Surrogate-model predictions

Formula  Space group  Case  Theory  Remark  Result
HfO2  Pca21  As on O's site next to N on O's site  ML-predicted HSE06 hybrid DFT  -  binding energy for (As_O-N_O)⁺⁴ formed from As_O⁺³ + N_O⁺¹ (positive means attraction) 2.82 eV
GeO₂  P4₂/mnm  vacancy-mediated N diffusion on the O sublattice, rutile, triply positive  estimated r2SCAN meta-GGA  -  migration barrier 2.22 eV
B4 ZnO  -  complex of C replacing O and an interstitial F atom  surrogate HSE06 hybrid DFT  shallow levels aren't counted  charge-state transition level (+3/+5) referenced to the VBM 0.27 eV
ZrO₂  P4₂/nmc  interstitial Mg (Mgᵢ) diffusion, tetragonal, doubly positive  ML-HSE06 hybrid DFT  -  migration barrier 2.11 eV
wurtzite AlN  P63mc  C on Al's site next to W on Al's site  surrogate HSE06 hybrid DFT  -  binding energy for neutral defects (positive means attraction) 1.89 eV
A-La₂O₃  -  complex of Al replacing La and K replacing La  surrogate HSE06 hybrid DFT  shallow levels aren't counted  charge-state transition level (-2/0) referenced to the VBM 1.34 eV
cuprite (Cu₂O)  -  complex of Mg replacing Cu and Si replacing Cu  ML-predicted HSE06 hybrid DFT  -  binding energy for EF = Ev + Eg/2 (positive means attraction) -0.23 eV
alpha-Al₂O₃  R3̄c  complex of F replacing O and a native O interstitial  estimated HSE06 hybrid DFT  -  binding energy for (F_O-Oᵢ)⁺² formed from F_O⁺¹ + Oᵢ⁺¹ (positive means attraction) -0.21 eV
3C-SiC  F4̄3m  complex of P replacing Si and Pt replacing C  ML-HSE06 hybrid DFT  shallow levels aren't counted  charge-state transition level (-1/0) referenced to the VBM 1.78 eV
wurtzite GaN  P6₃mc  complex of Al replacing Ga and an interstitial Ni atom  surrogate HSE06 hybrid DFT  shallow levels aren't counted  charge-state transition level (0/+1) referenced to the VBM 1.83 eV
InGaZnO4  P2/m  Na on Ga's site next to Sb on Ga's site, an ordered alloy  ML-HSE06 hybrid DFT  shallow levels aren't counted  charge-state transition level (+1/+2) referenced to the VBM 0.13 eV
beta-Si₃N₄  -  complex of As replacing Si and C replacing N  ML-estimated HSE06 hybrid DFT  shallow levels aren't counted  charge-state transition level (+1/+2) referenced to the VBM 0.32 eV
Y₂O₃  Ia3̄  vacancy-mediated I diffusion on the O sublattice, bixbyite, singly negative  estimated r2SCAN meta-GGA  -  migration barrier 3.21 eV
Ge-I  -  complex of Re at a substitutional site and an interstitial Co atom  ML-predicted HSE06 hybrid DFT  shallow levels aren't counted  charge-state transition level (+1/+2) referenced to the VBM 0.31 eV
GaAs  F4̄3m  interstitial Cr (Crᵢ) diffusion, zinc-blende, doubly positive  ML-HSE06 hybrid DFT  -  migration barrier 0.75 eV
diamond cubic Si  Fd-3m  Zr on Si's site next to interstitial Cr  ML-estimated HSE06 hybrid DFT  -  binding energy for n-type limit, EF = Ec (positive means attraction) 0.32 eV
GaInAs₂  P4̄m2  interstitial Mo (Moᵢ) diffusion, ordered zinc-blende, triply positive  ML-r2SCAN meta-GGA  -  migration barrier 1.23 eV
Ga2O3  C2/m  As migration by the interstitial mechanism, β-phase, charge -1  surrogate HSE06 hybrid DFT  -  migration barrier 0.51 eV
SnO₂  P4₂/mnm  interstitial Br (Brᵢ) diffusion, rutile, singly positive  ML-estimated r2SCAN meta-GGA  -  migration barrier 0.54 eV
HfZrO4  Pc  Na on Zr's site next to Sc on Hf's site, an ordered alloy  ML-HSE06 hybrid DFT  -  binding energy for EF = Ev + Eg/2 (positive means attraction) -0.39 eV
low quartz (SiO₂)  -  complex of S replacing O and Y replacing Si  ML-HSE06 hybrid DFT  -  binding energy for (S_O-Y_Si)⁰ formed from S_O⁰ + Y_Si⁰ (positive means attraction) 2.06 eV
periclase (MgO)  -  complex of As replacing Mg and P replacing O  estimated HSE06 hybrid DFT  -  binding energy for (As_Mg-P_O)⁺⁴ formed from As_Mg⁺³ + P_O⁺¹ (positive means attraction) 0.25 eV
diamond (C)  -  complex of Co at a substitutional site and O at a substitutional site  ML-HSE06 hybrid DFT  -  binding energy for (Co_C-O_C)⁻¹ formed from Co_C⁻¹ + O_C⁰ (positive means attraction) 4.29 eV
BN  F4̄3m  complex of Li replacing B and an interstitial Cu atom  ML-predicted HSE06 hybrid DFT  -  binding energy for (Li_B-Cuᵢ)⁻¹ formed from Li_B⁻² + Cuᵢ⁺¹ (positive means attraction) 2.73 eV